Surrogate-model predictions

- Al2O3, Ru_int^+2, θ-phase: estimated r2SCAN migration barrier 1.38 eV